Approximate values from a learned model (not simulated directly)

Cu2Rh3AgSn4 (P-4m2) was studied in ML-r²SCAN, where its (ρλ)_max (worst transport axis) equals 18.9 ×10⁻¹⁶ Ω m².
Within ML-r²SCAN, Co2CuNiTe8 (Pmn21) is found to have a (ρλ)_max (worst transport axis) of 46.4 ×10⁻¹⁶ Ω m².